Machine-learning estimates, not calculations

ML-predicted r2SCAN+rVV10 predicts that ThNi2(10-10) on a Ta(100) substrate has a work of separation W_sep of 5.21 J m⁻².
ML-predicted r2SCAN+rVV10 gives TaC(100) on a LaMg2(111) substrate a work of separation W_sep of 2.09 J m⁻².
ML-predicted r2SCAN+rVV10 predicts that I-42d CuBSe2(101) on P4mm BaTiO3(110) has a work of separation W_sep of 1.09 J m⁻².
ML-predicted r2SCAN+rVV10 gives HfC(100) on a ZnAs(010) substrate (remark: this method failed a lab check: work of separation) a work of separation W_sep of 1.23 J m⁻².
ML-predicted r2SCAN+rVV10 gives LaPd3(100) on a CuAlTe2(110) substrate (remark: this method failed a lab check: work of separation) a work of separation W_sep of 1.89 J m⁻².
ML-predicted r2SCAN+rVV10 predicts that CaTiO3(100) covered by Ir(111) (remark: this method failed a lab check: a work of adhesion's change between two substrates) has a work of separation W_sep of 1.06 J m⁻².
ML-predicted r2SCAN+rVV10 predicts that B-terminated ZrB2(0001) covered by AgMg(110) (remark: this method has passed no lab check, and failed one on pairs that react) has a work of separation W_sep of 3.25 J m⁻².
ML-predicted r2SCAN+rVV10 gives rhombohedral Al2O3(01-12) on a CdP2(010) substrate a work of separation W_sep of 0.61 J m⁻².
ML-predicted r2SCAN+rVV10 predicts that SrS2(112) on a BeTe(100) substrate has a work of separation W_sep of 1.08 J m⁻².
ML-predicted r2SCAN+rVV10 predicts that I41/a BaWO4(001) on C2/c NdB3O6(10-1) has a work of separation W_sep of 0.85 J m⁻².
ML-predicted r2SCAN+rVV10 gives Fm-3m Xe(110) on I-43d Bi4Ge3O12(110) a work of separation W_sep of 0.26 J m⁻².
ML-predicted r2SCAN+rVV10 predicts that Tl(10-10) on a ThSiO4(110) substrate (remark: this method failed a lab check: work of separation) has a work of separation W_sep of 0.49 J m⁻².
ML-predicted r2SCAN+rVV10 gives I4/mmm TiGa3(001) on Pm-3m LaZn(100) a work of separation W_sep of 2.59 J m⁻².
ML-predicted r2SCAN+rVV10 gives rutile-type SiO2(100) covered by Rh(001) (remark: this method failed a lab check: a work of adhesion's change between two substrates) a work of separation W_sep of 0.51 J m⁻².
ML-predicted r2SCAN+rVV10 gives Pt(001) on NaTaO3(001) (orthorhombic perovskite structure) (remark: this method failed a lab check: a work of adhesion's change between two substrates) a work of separation W_sep of 1.14 J m⁻².
ML-predicted r2SCAN+rVV10 predicts that P-4m2 AlInP2(112) [zincblende (110)] on P4mm PbTiO3(100) has a work of separation W_sep of 1.03 J m⁻².
ML-predicted r2SCAN+rVV10 predicts that Ti2N(110) on an AlN(11-20) substrate (remark: this method failed a lab check: work of separation) has a work of separation W_sep of 2.59 J m⁻².
ML-predicted r2SCAN+rVV10 predicts that Pm-3m PaIr3(100) on Fm-3m GdSb(100) has a work of separation W_sep of 3.47 J m⁻².
ML-predicted r2SCAN+rVV10 gives SiTe2(10-10) on a V2GaC(0001) substrate a work of separation W_sep of 2.88 J m⁻².
ML-predicted r2SCAN+rVV10 gives Ti3O(0001) on a Ca2PI(0001) substrate (remark: this method failed a lab check: work of separation) a work of separation W_sep of 0.82 J m⁻².
ML-predicted r2SCAN+rVV10 predicts that Pnma ZrGe(110) on P-6m2 WC(10-11) has a work of separation W_sep of 3.24 J m⁻².
ML-predicted r2SCAN+rVV10 predicts that LaMg3(110) on an YRh2(110) substrate has a work of separation W_sep of 3.13 J m⁻².
ML-predicted r2SCAN+rVV10 gives Pm-3m Ca3SnO(110) on Pnma LaScO3(001) a work of separation W_sep of 0.86 J m⁻².
ML-predicted r2SCAN+rVV10 predicts that Pt2Si3(0001) on a HfSi(001) substrate has a work of separation W_sep of 3.12 J m⁻².
ML-predicted r2SCAN+rVV10 gives Mo2N(001) on a RbN3(001) substrate (remark: this method failed a lab check: work of separation) a work of separation W_sep of 1.33 J m⁻².
ML-predicted r2SCAN+rVV10 predicts that CaTiO3(001) covered by Bi(0001) (remark: this method failed a lab check: a work of adhesion's change between two substrates) has a work of separation W_sep of 0.35 J m⁻².
ML-predicted r2SCAN+rVV10 predicts that Fm-3m Au(100) on Pnma PtSi(011) has a work of separation W_sep of 2.45 J m⁻².
ML-predicted r2SCAN+rVV10 gives Ti(0001) on a PdHg(110) substrate a work of separation W_sep of 3.47 J m⁻².
ML-predicted r2SCAN+rVV10 predicts that Pa-3 PtP2(100) on Cmcm DyCl3(001) has a work of separation W_sep of 0.39 J m⁻².
ML-predicted r2SCAN+rVV10 predicts that Pb(100) on a Ra(100) substrate has a work of separation W_sep of 1.18 J m⁻².
ML-predicted r2SCAN+rVV10 gives Rb2SnCl6(111) on a CaZn2P2(0001) substrate a work of separation W_sep of 0.34 J m⁻².
ML-predicted r2SCAN+rVV10 predicts that Ti6O(0001) on a TaAs2(10-1) substrate has a work of separation W_sep of 3.31 J m⁻².